Calculated results with some random noise added

[approximate HSE06] monoclinic HfO2 (P21/c), nearest-neighbor pair of In replacing a Hf atom and C in place of one O atom (remark: the host may rearrange around C_O–In_Hf(+2)): E(+3/+2) − E_VBM = 2.68 eV
[approximate HSE06] α-Al2O3, Hf at an Al site beside Cl replacing an O atom (remark: the host may rearrange around Cl_O–Hf_Al(-2); the host may rearrange around Cl_O–Hf_Al(-3); some electrons of Cl_O–Hf_Al(-3) may be the host's own; a lower state of Cl_O–Hf_Al(-3) may be missing): E(-2/-3) − E_VBM = 8.18 eV
[approximate HSE06] diamond cubic Si (Fd-3m), Al-on-Si substitution with Te at a site normally held by Si as its nearest neighbour: E_B (neutral) = 1.81 eV
[approximate HSE06] 4H-SiC (P63mc), S_C-V_C pair (remark: S_C–v_C(+4) may not be converged): transition level below conduction band (+4/+3) = 2.42 eV
[approximate HSE06] α-quartz SiO2, vacancy of O next to a vacancy of Si: energy gain upon v_O(0) + v_Si(0) → v_O–v_Si(0) = 5.04 eV
[approximate HSE06] bixbyite In2O3, 1NN complex of substitutional N on the O site with a single Ga atom replacing In: transition level above valence band (+2/+1) = 2.06 eV
[approximate HSE06] wurtzite GaN, substitutional boron on the gallium sublattice next to a V_N vacancy: charge-neutral pair binding energy = 0.77 eV